Values estimated by a neural network (not first-principles results)

Compound	Method	Remark	Valence band lineup (first layer measured from the second layer) [eV]
Ge<sub>0.25</sub>Si<sub>0.75</sub>/ZnS<sub>0.25</sub>Se<sub>0.625</sub>Te<sub>0.125</sub> heterojunction on GaAs(110)	ML-HSE06 + SOC	this method failed a lab check	0.91
In<sub>0.1875</sub>Ga<sub>0.8125</sub>As<sub>0.6875</sub>Sb<sub>0.3125</sub>/In<sub>0.25</sub>Al<sub>0.5625</sub>Ga<sub>0.1875</sub>As<sub>0.375</sub>Sb<sub>0.625</sub> heterojunction on InAs(110)	ML-HSE06 + SOC	this method failed a lab check	0.18
Al<sub>0.1875</sub>In<sub>0.8125</sub>P/AlAs<sub>0.4375</sub>P<sub>0.3125</sub>Sb<sub>0.25</sub> heterojunction on InP(110)	ML-HSE06 + SOC	this method failed a lab check	-0.35
GaSb/In<sub>0.25</sub>Al<sub>0.75</sub>As<sub>0.5</sub>Sb<sub>0.5</sub> heterojunction on GaSb(001)	ML-HSE06 + SOC	this method failed a lab check	0.55
In<sub>0.9375</sub>Al<sub>0.0625</sub>As<sub>0.5</sub>P<sub>0.5</sub>/Al<sub>0.9375</sub>Ga<sub>0.0625</sub>As<sub>0.8125</sub>P<sub>0.1875</sub> heterojunction on AlAs(001)	ML-HSE06 + SOC	this method failed a lab check	0.55
Al0.375Ga0.625As0.8125P0.1875/In0.625Ga0.375As0.5625Sb0.4375 on GaAs(110)	ML-HSE06 + SOC	this method failed a lab check	-1.14
In<sub>0.1875</sub>Al<sub>0.1875</sub>Ga<sub>0.625</sub>As/Ga<sub>0.8125</sub>In<sub>0.1875</sub>As heterojunction on GaAs(001)	ML-HSE06 + SOC	this method failed a lab check	-0.11
ZnSe/Mg<sub>0.9375</sub>Hg<sub>0.0625</sub>S heterojunction on Hg<sub>0.3125</sub>Mg<sub>0.6875</sub>S(001)	ML-HSE06 + SOC	this method failed a lab check	1.34
Zn<sub>0.875</sub>Cd<sub>0.125</sub>O/AlN heterojunction on GaN(0001)	ML-HSE06 + SOC	this method failed a lab check	0.69
In<sub>0.1875</sub>Ga<sub>0.8125</sub>As<sub>0.5625</sub>P<sub>0.4375</sub>/In<sub>0.1875</sub>Al<sub>0.75</sub>Ga<sub>0.0625</sub>As<sub>0.8125</sub>Sb<sub>0.1875</sub> heterojunction on GaAs(001)	ML-HSE06 + SOC	this method failed a lab check	-0.18
In<sub>0.75</sub>Ga<sub>0.25</sub>As<sub>0.5625</sub>Sb<sub>0.4375</sub>/Ga<sub>0.3125</sub>Al<sub>0.6875</sub>Sb heterojunction on GaAs(001)	ML-HSE06 + SOC	this method failed a lab check	-0.01
In0.1875Al0.6875Ga0.125As0.5Sb0.5/InP on Si(001)	ML-HSE06 + SOC	this method failed a lab check	0.74
Ge/In<sub>0.125</sub>Al<sub>0.875</sub>P<sub>0.625</sub>Sb<sub>0.375</sub> heterojunction on GaAs(001)	ML-HSE06 + SOC	this method failed a lab check	0.62
Ge/AlP<sub>0.0625</sub>As<sub>0.9375</sub> heterojunction on AlP<sub>0.875</sub>Sb<sub>0.125</sub>(110)	ML-HSE06 + SOC	this method failed a lab check	1.32
Ga<sub>0.875</sub>In<sub>0.125</sub>As/AlAs heterojunction on In<sub>0.25</sub>Al<sub>0.75</sub>As(001)	ML-HSE06 + SOC	this method failed a lab check	0.55
AlAs/Ga<sub>0.9375</sub>In<sub>0.0625</sub>Sb heterojunction on GaAs<sub>0.375</sub>Sb<sub>0.625</sub>(110)	ML-HSE06 + SOC	this method failed a lab check	-1.29
Ga<sub>0.375</sub>In<sub>0.625</sub>P/In<sub>0.875</sub>Ga<sub>0.125</sub>As<sub>0.75</sub>P<sub>0.25</sub> heterojunction on In<sub>0.5625</sub>Al<sub>0.4375</sub>P(001)	ML-HSE06 + SOC	this method failed a lab check	-0.58
Ge/Mg<sub>0.0625</sub>Zn<sub>0.9375</sub>Se heterojunction on GaAs(001)	ML-HSE06 + SOC	this method failed a lab check	1.54
In0.375Al0.625As0.875Sb0.125/In0.8125Ga0.1875As on GaSb(001)	ML-HSE06 + SOC	this method failed a lab check	-0.06
In0.75Al0.25As0.9375P0.0625/In0.4375Ga0.5625As on Cd0.125Mg0.875Se(110)	ML-HSE06 + SOC	this method failed a lab check	-0.18
Zn<sub>0.875</sub>Hg<sub>0.125</sub>Se/Zn<sub>0.1875</sub>Mg<sub>0.8125</sub>S<sub>0.3125</sub>Se<sub>0.4375</sub>Te<sub>0.25</sub> heterojunction on MgS<sub>0.875</sub>Se<sub>0.125</sub>(001)	ML-HSE06 + SOC	this method failed a lab check	0.17
Al0.5Ga0.5As/In0.6875Al0.125Ga0.1875As0.5P0.5 on InP(001)	ML-HSE06 + SOC	this method failed a lab check	0.15
Si<sub>0.78125</sub>Ge<sub>0.125</sub>Sn<sub>0.09375</sub>/Ge<sub>0.59375</sub>Si<sub>0.40625</sub> heterojunction on Si(001)	ML-HSE06 + SOC	this method failed a lab check	-0.11
Si0.4375Ge0.5625/Si0.09375Ge0.84375Sn0.0625 on Si0.125Ge0.875(001)	ML-HSE06 + SOC	this method failed a lab check	-0.36